Q: What does ML-r2SCAN give for Pr2Pd3Ga5 (Ibam)?
A: The reflectivity for light of wavelength 633 nm is 54.0 %.

Q: What does ML-r2SCAN give for La7Nb3 (No. 186)?
A: The vl is 2.92 km s⁻¹.

Task: estimate the ML-r2SCAN result for LiNa2S6Sc3 (No. 12).
Answer: energy of cohesion 4.79 eV atom⁻¹

Task: estimate the ML-HSE06 result for BiGaO2S (No. 99).
Answer: estimated minimum direct band gap 3.24 eV